Machine-learning estimates, not calculations

At the estimated DFT-HSE06 level, an iron dopant on a titanium site paired with iron at an interstitial site in anatase (TiO2) shows a complex binding energy for (Fe_{Ti}–Fe_{i}) (q = 0) from Fe_{Ti} (q = -1) + Fe_{i} (q = +1) (positive means attraction) of 0.37 eV.
At the surrogate DFT-HSE06 level, a carbon dopant on an oxygen site paired with a phosphorus dopant on a hafnium site in monoclinic HfO2 shows a complex binding energy for Fermi energy at mid-gap (positive means attraction) of 2.79 eV.
According to ML-DFT-HSE06, an aluminum dopant on a germanium site paired with chromium at an interstitial site in α-quartz GeO2 has a complex binding energy for (Al_{Ge}–Cr_{i}) (q = 0) from Al_{Ge} (q = -1) + Cr_{i} (q = +1) (positive means attraction) of 1.22 eV.
According to ML-DFT-HSE06, a lattice vacancy paired with chlorine at an interstitial site in Ge has a complex binding energy for (V_{Ge}–Cl_{i}) (q = -1) from V_{Ge} (q = -2) + Cl_{i} (q = +1) (positive means attraction) of 2.2 eV.
According to ML-estimated DFT-HSE06, a nitrogen dopant on an oxygen site paired with interstitial oxygen in HfZrO4 (space group Pc, #7) (ordered alloy structure) has a complex binding energy for (N_{O}–O_{i}) (q = -1) from N_{O} (q = -1) + O_{i} (q = 0) (positive means attraction) of 0.73 eV.
At the ML-DFT-HSE06 level, a fluorine dopant on a nitrogen site paired with a missing nitrogen atom in GaN shows a complex binding energy for (F_{N}–V_{N}) (q = +1) from F_{N} (q = 0) + V_{N} (q = +1) (positive means attraction) of 0.74 eV.
At the ML-predicted DFT-HSE06 level, a boron dopant on a hafnium site paired with a phosphorus dopant on an oxygen site in zircon-type HfSiO4 shows a complex binding energy for (B_{Hf}–P_{O}) (q = 0) from B_{Hf} (q = -1) + P_{O} (q = +1) (positive means attraction) of 2.73 eV.
According to surrogate DFT-HSE06, a boron dopant on an indium site paired with a rhenium dopant on a gallium site in InGaZnO4 (space group P2/m, #10) (ordered alloy structure) has a complex binding energy for (B_{In}–Re_{Ga}) (q = 0) from B_{In} (q = 0) + Re_{Ga} (q = 0) (positive means attraction) of 0.33 eV.